To the reader: each result here is what a machine-learned model estimates the named functional would give, not a calculation or measurement. Some random noise has been added.

Result for a pair of adjacent defects in Ge (Fd-3m) comprising the Ti-on-Ge substitution and Au on the Ge sublattice, estimated HSE06 level, defect binding energy (pair and separate parts all uncharged, positive means bound): about 0.8 eV.
What does estimated HSE06 give for the defect binding energy (pair and separate parts all uncharged, positive means bound) of interstitial F in the first coordination shell of the Mn_Si substitutional defect in SiGe (F-43m)? 1.2 eV.
The binding energy of the added interstitial that estimated HSE06 assigns to an extra O atom between lattice sites held at a vacant site bordered by three Mg in substitutional positions in Ge (remark: all defects neutral) is about 4.54 eV.
When a complex of Ta at an interstitial site and one H atom in an interstitial position at nearest-neighbour separation in SiGe, ordered as zinc blende (the real alloy is random) is treated with estimated HSE06, the pairing energy (isolated neutral defects minus neutral pair, positive if bound) is about 1.34 eV.
The table lists the estimated HSE06 pair dissociation energy (energy needed to split the neutral pair into isolated neutral defects) for a complex of one Al atom in place of a host Ge atom and one H atom in place of a host Si atom at nearest-neighbour separation in SiGe as 0.97 eV.
Here the interstitial-to-cluster binding energy for the defect in Si made by adding the O interstitial to the vacancy-dopant cluster C2V (remark: all defects neutral) is given by estimated HSE06 as 2.3 eV.
For the nearest-neighbour configuration of a single Ge vacancy and S at an interstitial site in SiGe (remark: all defects neutral), the pairwise binding energy at the estimated HSE06 level of theory is 3.6 eV.
The estimated HSE06 data give the total binding energy for a vacancy whose nearest neighbours include one Zn and three Se in Si (Fd-3m) (remark: all defects neutral) as 10.0 eV.
Modelling one vanadium atom in an interstitial position directly beside substitutional Se in germanium with estimated HSE06, one finds that the binding energy (neutral pair relative to its separate neutral parts, positive if bound) is about 1.36 eV.
For an interstitial O atom attached to a vacancy decorated with three Be on adjacent substitutional sites in Ge (Fd-3m), the incremental binding energy (separate cluster and interstitial minus the combined complex, all neutral) expected from estimated HSE06 is 3.6 eV.
Note on O at a site normally held by Si with substitutional Au as its nearest neighbour in Si: pairing energy (isolated neutral defects minus neutral pair, positive if bound) with estimated HSE06 is 1.44 eV.
The estimated HSE06 interstitial trapping energy for the complex formed when an extra Ag atom between lattice sites joins a vacant site bordered by three P in substitutional positions in Ge (remark: all defects neutral) is 4.1 eV.
The entry for a defect pair in silicon with a single Pt interstitial next to one Ag atom in an interstitial position records the estimated HSE06 binding energy (energy released when two neutral defects form a neutral pair) as 1.1 eV.
For the Li_i defect held at a cluster of two Ga substituted next to a vacancy in Si (remark: all defects neutral), we find the estimated HSE06 binding energy of the added interstitial to be about 1.34 eV.
